Machine-learning estimates for known or invented materials (not calculations):

At the ML-r²SCAN level, the tetragonal HfCu2K2Te4 (1 0 0) surface in #132 shows a surface formation energy of 0.28 J m⁻².